Estimates, from a fitted model

Columns: ML-estimated formation enthalpy [eV/atom]; ML-estimated highest optical phonon frequency [cm-1]
Rb2TeS2 is -0.95 351
Tm3Al is -0.29 201
Ca2SrSi2O7 is -3.41 1016
HfPd2 is -0.82 176
Hf3Cu7Ni is -0.24 253
SF2 is -1.43 786
Rb4Pt23 is -0.05 213
Mg(ScH4)2 is -0.45 1494
TbCo0.99Ni0.01O2.982 is -2.63 679
PrTi2 is -0.01 229
SbSeCl is -0.56 261
Rb2SbPtF9 is -2.37 642
F-43m SnI is -0.37 108
NH4Al(CoO4)2 is -1.37 2779
AlVGaNi2Ir is -0.48 357
Co5Si2 is -0.36 402
MgTe6S13 is -0.12 422
GeAu is -0.01 202
CuFeS8Ti3 is -1.21 391
YbSeF is -2.97 298
GeO is -1.41 571
NaLa3Hg3Cl13 is -2.02 282
Tl2SeO3 is -0.91 660
Ti0.85Hf0.15H1.5 is -0.47 1366